Surrogate-model predictions

[ML-predicted DFT-r2SCAN] zinc monosulfide (F-43m, No. 216), interstitial I diffusion, zinc-blende, 1+ charge state: migration barrier = 0.71 eV
[ML-DFT-r2SCAN] lithium metatantalate (R3c, No. 161), interstitial Hf diffusion, rhombohedral, 4+ charge state: migration barrier = 2.44 eV
[ML-DFT-HSE06] scandium sesquioxide (Ia-3, No. 206), interstitial S diffusion, bixbyite, neutral charge state: migration barrier = 1.45 eV
[ML-estimated DFT-HSE06] GaSb (F-43m), W migration by the vacancy mechanism, zinc-blende, on Ga's site, paired with a vacancy of Ga, charge -1: migration barrier = 2.03 eV
[surrogate DFT-r2SCAN] beryllium monoxide (P6₃mc, No. 186), interstitial Mo diffusion, wurtzite, neutral charge state: migration barrier = 1.59 eV
[ML-estimated DFT-r2SCAN] zirconium(IV) oxide (P2₁/c, No. 14), interstitial vanadium diffusion, monoclinic, 1+ charge state: migration barrier = 2.66 eV
[ML-DFT-HSE06] boron monoarsenide (F-43m, No. 216), vacancy-assisted diffusion of substitutional Ca on B sites, zinc-blende, neutral charge state: migration barrier = 3.71 eV
[ML-predicted DFT-r2SCAN] gallium monophosphide (F-43m, No. 216), interstitial Zr diffusion, zinc-blende, 2+ charge state: migration barrier = 1.73 eV
[ML-predicted DFT-r2SCAN] ZrN (Fm-3m), Re migration by the vacancy mechanism, rock-salt, on Zr's site, paired with a vacancy of Zr: migration barrier = 3.97 eV
[estimated DFT-HSE06] yttrium aluminium garnet (Ia-3d, No. 230), interstitial In diffusion, garnet, 1+ charge state: migration barrier = 0.73 eV
[ML-predicted DFT-r2SCAN] tantalum(III) nitride (P-6m2, No. 187), vacancy-assisted diffusion of substitutional Re on N sites, WC-type: migration barrier = 4.87 eV
[surrogate DFT-r2SCAN] elemental silicon (Fd-3m, No. 227), vacancy-assisted diffusion of substitutional As on Si sites, diamond-cubic, 2- charge state: migration barrier = 1.08 eV